Approximate values: calculated results with some random noise added.

The predicted E_f^vac for vacancy-mediated Ni diffusion on the Au sublattice in cubic Au (gold) (Fm-3m, #225, fcc) (remark: 2 of the search's elastic bands or relaxations gave no result, which could hide a lower path), using approximate r2SCAN, is 1.0 eV.
The approximate r2SCAN data give the E_f^vac for In migration by the vacancy mechanism in Nb (Im-3m, bcc, on Nb's site, paired with a vacancy of Nb) as about 2.72 eV.
Evaluating the E_f^vac for vacancy-mediated Zn diffusion on the Ni sublattice in cubic Ni (nickel) (Fm-3m, #225, fcc) with approximate r2SCAN gives about 1.33 eV.
For vacancy-mediated Au diffusion on the Ir sublattice in cubic Ir (iridium) (Fm-3m, #225, fcc), we find the approximate r2SCAN E_f^vac to be 1.84 eV.
